Estimated by a model fitted to DFT

- 4H-SiC, Li_Si-Y_C pair: estimated HSE06 fixed-charge binding energy for Li_Si(0) + Y_C(+2) → Li_Si–Y_C(+2) 4.46 eV
- θ-Al2O3, As on Al's site next to Ti on Al's site: ML-predicted HSE06 binding energy (positive if they attract) (As_Al(-1) + Ti_Al(-1) → As_Al–Ti_Al(-2)) 0.4 eV
- wurtzite AlN, single Mn atom replacing Al as a nearest neighbour of one N atom in an interstitial position: ML-estimated HSE06 binding energy (positive if they attract) (Mn_Al(-1) + N_i(-3) → Mn_Al–N_i(-4)) -0.81 eV
- α-quartz SiO2 (space group P3221), Cd on Si's site next to interstitial vanadium (V, which isn't a vacancy): estimated HSE06 hybrid DFT pairing energy for Cd_Si^2- + vanadium_i^+ → (Cd_Si–vanadium_i)^- (positive means attraction) 3 eV